At the ML-r2SCAN+rVV10 level, amorphous Al57Ti26P17 oxide (remark: a learned potential made the glass) shows a mass density ρm of 3.2 g cm⁻³. At the ML-r2SCAN+rVV10 level, amorphous Al73Y14Hf13 oxide (remark: a learned potential made the glass) shows a mass density ρm of 4.5 g cm⁻³. According to ML-r2SCAN+rVV10, amorphous Si66Ba27Al7 oxynitride with 14% N (remark: a learned potential made the glass) has a mass density ρm of 3.5 g cm⁻³. According to ML-r2SCAN+rVV10, amorphous Ge44S28Sb17Te11 (remark: a learned potential made the glass) has a mass density ρm of 4.7 g cm⁻³. According to ML-r2SCAN+rVV10, amorphous Al0.45In0.32Sn0.23O1.615 (remark: a learned potential made the glass) has a mass density ρm of 5.4 g cm⁻³. According to ML-r2SCAN+rVV10, amorphous As5Sb23Se72 (remark: a learned potential made the glass) has a mass density ρm of 4.9 g cm⁻³. At the ML-r2SCAN level, B21C13Zr66 glass (remark: a learned potential made the glass) shows a mass density ρm of 6.2 g cm⁻³. According to ML-r2SCAN+rVV10, amorphous Bi0.48Te0.45Ge0.07O1.76 (remark: a learned potential made the glass) has a mass density ρm of 7.0 g cm⁻³. At the ML-r2SCAN level, Co60P22Ta18 glass (remark: a learned potential made the glass) shows a mass density ρm of 10.4 g cm⁻³. According to ML-r2SCAN+rVV10, amorphous La0.72Al0.28OxNy (N/(N+O) = 0.5) (remark: a learned potential made the glass) has a mass density ρm of 5.7 g cm⁻³. At the ML-r2SCAN+rVV10 level, amorphous Si55B24La13Al8 oxide (remark: a learned potential made the glass) shows a mass density ρm of 2.9 g cm⁻³. According to ML-r2SCAN+rVV10, amorphous Sn78Sr22 oxide (remark: a learned potential made the glass) has a mass density ρm of 6.0 g cm⁻³.